ML-r2SCAN+rVV10 predicts that amorphous Hf46Y34Si20 oxide (remark: a learned potential made the glass) has an E-modulus of 119 GPa.